ML-r2SCAN+rVV10 gives a (1 2 1)-oriented surface of Ba₈Co₆Ni₂₆P₃Pd₃ [P4/m, No. 83] a surface energy γ of 1.24 J m⁻².
ML-r2SCAN+rVV10 predicts that a (02-21)-oriented surface of sodium lithium lanthanum bromide NaLi₂LaBr₆ [R3, No. 146] has a surface energy γ of 0.29 J m⁻².
ML-r2SCAN+rVV10 gives the (110) surface of Y11Cu4Al9 [Cmmm] a surface energy γ of 1.46 J m⁻².
ML-DFT (PBEsol) gives a (1 1 0)-oriented surface of calcium tin oxide Ca₇Sn₃O₂ [Cmmm, No. 65] a surface energy γ of 0.76 J m⁻².
ML-DFT (r2SCAN) predicts that a (11-20)-oriented surface of V₆Cu₇ intermetallic [R-3m, No. 166] has a surface energy γ of 2.11 J m⁻².
ML-DFT (r2SCAN) gives a (1 1 0)-oriented surface of BaNiPt₂ intermetallic [Cm, No. 8] a surface energy γ of 1.02 J m⁻².
ML-r2SCAN+rVV10 predicts that the (130) surface of Sn3Se3S [Cmcm] has a surface energy γ of 0.29 J m⁻².
ML-DFT (r2SCAN) gives a (0001)-oriented surface of Sn(OH)Br [P3, No. 143] a surface energy γ of 0.06 J m⁻².